ML-r²SCAN with HSE06 band edges predicts that a vacancy on the Si sublattice in monoclinic BaRhSi2P3 (space group P2_1/m, #11) (at the allowed chemical potentials that minimize its formation energy) (remark: further charges may be stable) has an energy of defect formation with the Fermi level at the gap centre of 2.0 eV.
ML-r²SCAN with HSE06 band edges gives P vacancy in CaP2 (space group F-43m) (in the growth that favours it most) (remark: further charges may be stable) an energy of defect formation with the Fermi level at the gap centre of 1.4 eV.
an ML model of the study of a defect (r²SCAN, against HSE06's band edges) gives C on N's site in WN2 (space group P-6m2) (remark: further charges may be stable) an energy of formation of the defect with the Fermi energy at the gap centre, in the growth limit that favours it of 0.8 eV.
an ML model of the study of a defect (r²SCAN, against HSE06's band edges) gives interstitial Na in InNb3O6 (space group Pnma) (remark: further charges may be stable) an energy of formation of the defect with the Fermi energy at the gap centre, in the growth limit that favours it of 1.4 eV.
ML-r²SCAN with HSE06 band edges gives a native S interstitial in monoclinic Y4Ti3S12 (space group Pc, #7) (at the allowed chemical potentials that minimize its formation energy) (remark: further charges may be stable) an energy of defect formation with the Fermi level at the gap centre of 1.0 eV.
ML-r²SCAN with HSE06 band edges predicts that F at the O position in cubic strontia (space group Fm-3m, #225) (at the allowed chemical potentials that minimize its formation energy) (remark: further charges may be stable) has an energy of defect formation with the Fermi level at the gap centre of -1.2 eV.
an ML model of the study of a defect (r²SCAN, against HSE06's band edges) predicts that the H interstitial in orthorhombic cadmium germanium diphosphide (space group Pna2_1, #33) (remark: further charges may be stable) has an energy of formation of the defect with the Fermi energy at the gap centre, in the growth limit that favours it of 1.5 eV.
ML-r²SCAN with HSE06 band edges gives a vacancy on the O sublattice in monoclinic Ca2Y2Mg6Si3O17 (space group P2_1, #4) (at the allowed chemical potentials that minimize its formation energy) (remark: further charges may be stable) an energy of defect formation with the Fermi level at the gap centre of 0.4 eV.
ML-r²SCAN with HSE06 band edges gives a vacancy on the Ra sublattice in tetragonal RaTm2Zn2Si3O12 (space group P4/mmm, #123) (at the allowed chemical potentials that minimize its formation energy) (remark: further charges may be stable) an energy of defect formation with the Fermi level at the gap centre of 1.1 eV.
ML-r²SCAN+rVV10 with HSE06 band edges gives Mn at the Hg position in orthorhombic BaHgSe2 (space group Pmc2_1, #26) (at the allowed chemical potentials that minimize its formation energy) (remark: further charges may be stable) an energy of defect formation with the Fermi level at the gap centre of 0.0 eV.
ML-r²SCAN with HSE06 band edges gives Er on Hg's site in Cu2HgSiS4 (space group Pmn21) (in the growth that favours it most) (remark: further charges may be stable) an energy of defect formation with the Fermi level at the gap centre of 1.1 eV.
ML-r²SCAN+rVV10 with HSE06 band edges predicts that N at the S position in hexagonal gallium monosulfide (space group P6_3/mmc, #194) (at the allowed chemical potentials that minimize its formation energy) (remark: further charges may be stable) has an energy of defect formation with the Fermi level at the gap centre of 1.5 eV.
ML-r²SCAN+rVV10 with HSE06 band edges gives F on S's site in Ca2SnS4 (space group P-4) (in the growth that favours it most) (remark: further charges may be stable) an energy of defect formation with the Fermi level at the gap centre of 1.4 eV.
an ML model of the study of a defect (r²SCAN, against HSE06's band edges) gives Fe at the Li position in orthorhombic LiCdAlP2 (space group I2_12_12_1, #24) (remark: further charges may be stable) an energy of formation of the defect with the Fermi energy at the gap centre, in the growth limit that favours it of 1.0 eV.
ML-r²SCAN+rVV10 with HSE06 band edges predicts that N at the S position in rhombohedral Ag3Au5S4 (space group R-3m, #166) (at the allowed chemical potentials that minimize its formation energy) (remark: further charges may be stable) has an energy of defect formation with the Fermi level at the gap centre of 3.6 eV.
ML-r²SCAN with HSE06 band edges predicts that a vacancy on the Ba sublattice in monoclinic NaBaGa5O9 (space group P2_1/c, #14) (at the allowed chemical potentials that minimize its formation energy) (remark: further charges may be stable) has an energy of defect formation with the Fermi level at the gap centre of 2.8 eV.
ML-r²SCAN with HSE06 band edges gives Al on Mg's site in Mg2SiSe4 (space group Pnma) (in the growth that favours it most) (remark: further charges may be stable) an energy of defect formation with the Fermi level at the gap centre of 0.5 eV.
ML-r²SCAN with HSE06 band edges gives N at the O position in hexagonal yttrium orthoscandate (space group P6_3cm, #185) (at the allowed chemical potentials that minimize its formation energy) (remark: further charges may be stable) an energy of defect formation with the Fermi level at the gap centre of 1.5 eV.
ML-r²SCAN+rVV10 with HSE06 band edges gives S at the Se position in cubic cadmium(II) selenide (space group F-43m, #216) (at the allowed chemical potentials that minimize its formation energy) (remark: further charges may be stable) an energy of defect formation with the Fermi level at the gap centre of 0.1 eV.
ML-r²SCAN+rVV10 with HSE06 band edges predicts that the H interstitial in tetragonal YAgTe2 (space group P-42_1m, #113) (at the allowed chemical potentials that minimize its formation energy) (remark: further charges may be stable) has an energy of defect formation with the Fermi level at the gap centre of 1.8 eV.
ML-r²SCAN with HSE06 band edges predicts that Cd vacancy in Zn2HgCdS4 (space group P-1) (in the growth that favours it most) (remark: further charges may be stable) has an energy of defect formation with the Fermi level at the gap centre of 1.6 eV.
ML-r²SCAN with HSE06 band edges predicts that Bi at the Pb position in orthorhombic PbSbO2At (space group Cmcm, #63) (at the allowed chemical potentials that minimize its formation energy) (remark: further charges may be stable) has an energy of defect formation with the Fermi level at the gap centre of 0.2 eV.
ML-r²SCAN with HSE06 band edges gives F at the S position in rhombohedral zinc(II) sulfide (space group R3m, #160) (at the allowed chemical potentials that minimize its formation energy) (remark: further charges may be stable) an energy of defect formation with the Fermi level at the gap centre of 1.0 eV.
ML-r²SCAN with HSE06 band edges gives Nb at the Zr position in rhombohedral Ba6SrZr(BO3)6 (space group R-3, #148) (at the allowed chemical potentials that minimize its formation energy) (remark: further charges may be stable) an energy of defect formation with the Fermi level at the gap centre of 0.3 eV.
ML-r²SCAN+rVV10 with HSE06 band edges predicts that Mn at the Dy position in orthorhombic Dy2MgS4 (space group Cmc2_1, #36) (at the allowed chemical potentials that minimize its formation energy) (remark: further charges may be stable) has an energy of defect formation with the Fermi level at the gap centre of 0.7 eV.
ML-r²SCAN with HSE06 band edges gives O vacancy in LiAl2Ti2NbO10 (space group Amm2) (in the growth that favours it most) (remark: further charges may be stable) an energy of defect formation with the Fermi level at the gap centre of -0.9 eV.
ML-r²SCAN+rVV10 with HSE06 band edges predicts that Zn on Mg's site in Mg5Pb5Se2S4O4 (space group P21/m) (in the growth that favours it most) (remark: further charges may be stable) has an energy of defect formation with the Fermi level at the gap centre of 0.2 eV.
ML-r²SCAN with HSE06 band edges predicts that O at the F position in monoclinic SrTaF7 (space group P2_1/m, #11) (at the allowed chemical potentials that minimize its formation energy) (remark: further charges may be stable) has an energy of defect formation with the Fermi level at the gap centre of 1.7 eV.
ML-r²SCAN with HSE06 band edges gives interstitial B in Ag2CdZn3Ga2S8 (space group P1) (in the growth that favours it most) (remark: further charges may be stable) an energy of defect formation with the Fermi level at the gap centre of 3.2 eV.
ML-r²SCAN+rVV10 with HSE06 band edges gives Si at the B position in monoclinic BaB2Se4 (space group Cc, #9) (at the allowed chemical potentials that minimize its formation energy) (remark: further charges may be stable) an energy of defect formation with the Fermi level at the gap centre of 1.5 eV.
ML-r²SCAN+rVV10 with HSE06 band edges gives a vacancy on the P sublattice in monoclinic Sr3Al2P4 (space group C2/c, #15) (at the allowed chemical potentials that minimize its formation energy) (remark: further charges may be stable) an energy of defect formation with the Fermi level at the gap centre of 1.3 eV.
ML-r²SCAN with HSE06 band edges predicts that Li at the Sr position in trigonal SrNbSbO6 (space group P-31c, #163) (at the allowed chemical potentials that minimize its formation energy) (remark: further charges may be stable) has an energy of defect formation with the Fermi level at the gap centre of 1.9 eV.